{"formula": "ZrScZn₆Cu₆Ni₅", "sg": "Immm", "xc": "ML-DFT-r2SCAN", "states at the Fermi level [per eV per atom]": 0.520}
{"formula": "intermetallic LaMgZn₂Ga", "sg": "I4mm", "xc": "ML-DFT-r2SCAN", "states at the Fermi level [per eV per atom]": 0.427}
{"formula": "strontium magnesium ruthenium oxide Sr₂MgRuO₆", "sg": "R3̄", "xc": "ML-DFT-r2SCAN", "states at the Fermi level [per eV per atom]": 0.401}
{"formula": "intermetallic Sc₂IrZn", "sg": "P4/mmm", "xc": "ML-DFT-r2SCAN", "states at the Fermi level [per eV per atom]": 0.490}
{"formula": "intermetallic BaSrPd", "sg": "I4mm", "xc": "ML-r2SCAN+rVV10", "states at the Fermi level [per eV per atom]": 0.370}
{"formula": "zinc osmium oxide ZnOs₂O₆", "sg": "P321", "xc": "ML-DFT-r2SCAN", "states at the Fermi level [per eV per atom]": 0.122}
{"formula": "zinc iridium telluride Zn₂IrTe₂", "sg": "P6₃/mmc", "xc": "ML-r2SCAN+rVV10", "states at the Fermi level [per eV per atom]": 0.368}
{"formula": "Ca₃YSc₁₀Pd₆PtRh₄", "sg": "Amm2", "xc": "ML-DFT-r2SCAN", "states at the Fermi level [per eV per atom]": 0.591}
{"formula": "intermetallic Zr₂VGa₂", "sg": "P4/mbm", "xc": "ML-DFT-r2SCAN", "states at the Fermi level [per eV per atom]": 0.329}
{"formula": "MgAl6Ga2", "sg": "Immm", "xc": "ML-DFT-r2SCAN", "states at the Fermi level [per eV per atom]": 0.359}
{"formula": "intermetallic Ag₄SnPd₅Au₁₀", "sg": "P3̄m1", "xc": "ML-DFT-r2SCAN", "states at the Fermi level [per eV per atom]": 0.306}
{"formula": "intermetallic Mn₃FeRu₄", "sg": "Pmmm", "xc": "ML-DFT-r2SCAN", "states at the Fermi level [per eV per atom]": 0.630}